Machine-learning estimates, not calculations

- Pt2Si3 (10-10) on a Pb2OClF (010) substrate: surrogate r²SCAN+rVV10 (remark: this method failed a lab check: work of separation) work of separation per unit area 0.43 J/m²
- PrCd (110) on a ZnIn2Se4 (100) substrate: surrogate r²SCAN+rVV10 (remark: this method failed a lab check: work of separation) work of separation per unit area 1.63 J/m²